CuAu2 intermetallic (No. 140) | ML-r2SCAN meta-GGA | interband ε2 (0.5 eV): 49
ScZr6Zn2 (C2/m) | ML-r2SCAN meta-GGA | interband ε2 (0.5 eV): 82
Y2MnPd intermetallic (No. 123) | ML-r2SCAN meta-GGA | interband ε2 (0.5 eV): 42.2
CaNiAg6 intermetallic (No. 123) | ML-r2SCAN meta-GGA | interband ε2 (0.5 eV): 78
Ba2Sr5Hg5Ge5 (P-3m1) | ML-r2SCAN meta-GGA | interband ε2 (0.5 eV): 14.3
BaCo2Sn2 intermetallic (No. 160) | ML-r2SCAN meta-GGA | interband ε2 (0.5 eV): 35.7
Ca6Mo3N16Ti3V3 (No. 11) | ML-r2SCAN meta-GGA | interband ε2 (0.5 eV): 15.2
YLa intermetallic (No. 166) | ML-r2SCAN meta-GGA | interband ε2 (0.5 eV): 57
In5IrCu4 intermetallic (No. 123) | ML-r2SCAN meta-GGA | interband ε2 (0.5 eV): 79
Rh5SnCo2 intermetallic (No. 71) | ML-r2SCAN meta-GGA | interband ε2 (0.5 eV): 117
Sm2FeIr3 intermetallic (No. 166) | ML-r2SCAN meta-GGA | interband ε2 (0.5 eV): 64
I14La7Te (No. 109) | ML-r2SCAN+rVV10 | interband ε2 (0.5 eV): 2.42
Ni4Zn3Sc (R-3m) | ML-r2SCAN meta-GGA | interband ε2 (0.5 eV): 55
MoPd12Au3 (P4/mmm) | ML-r2SCAN meta-GGA | interband ε2 (0.5 eV): 128
samarium scandium arsenide SmScAs (No. 42) | ML-r2SCAN+rVV10 | interband ε2 (0.5 eV): 30.9
Ba3Zn2Pt2N (P-1) | ML-r2SCAN+rVV10 | interband ε2 (0.5 eV): 35.9
LaMnAl19Rh18 intermetallic (No. 65) | ML-r2SCAN meta-GGA | interband ε2 (0.5 eV): 50
yttrium nickel antimonide Y2Ni2Sb (No. 127) | ML-r2SCAN meta-GGA | interband ε2 (0.5 eV): 39.0
Ca3Cu2Ga3 intermetallic (No. 63) | ML-r2SCAN meta-GGA | interband ε2 (0.5 eV): 77
Zr2Ni9Ga intermetallic (No. 123) | ML-r2SCAN meta-GGA | interband ε2 (0.5 eV): 18.4
Ca3Al4 intermetallic (No. 71) | ML-r2SCAN meta-GGA | interband ε2 (0.5 eV): 25.5
B2ORhRu (No. 10) | ML-r2SCAN meta-GGA | interband ε2 (0.5 eV): 21.4
Ag2GeBiTe4 (P1) | ML-r2SCAN meta-GGA | interband ε2 (0.5 eV): 12.8
iron cobalt germanide Fe4Co5Ge2 (No. 115) | ML-r2SCAN meta-GGA | interband ε2 (0.5 eV): 31.7
Pd6PtCu intermetallic (No. 225) | ML-r2SCAN meta-GGA | interband ε2 (0.5 eV): 97
La5Ag3 (I4/mcm) | ML-r2SCAN meta-GGA | interband ε2 (0.5 eV): 99
Ir29Rh9Si3Yb6 (No. 15) | ML-r2SCAN meta-GGA | interband ε2 (0.5 eV): 155
ScNi2Ga intermetallic (No. 194) | ML-r2SCAN meta-GGA | interband ε2 (0.5 eV): 60
La4OPdSe2 (No. 10) | ML-r2SCAN+rVV10 | interband ε2 (0.5 eV): 47
YTaGa intermetallic (No. 129) | ML-r2SCAN meta-GGA | interband ε2 (0.5 eV): 26.0
WRu6Pd5 intermetallic (No. 71) | ML-r2SCAN meta-GGA | interband ε2 (0.5 eV): 196
Y3Mg3CuZn2 (P-62m) | ML-r2SCAN meta-GGA | interband ε2 (0.5 eV): 63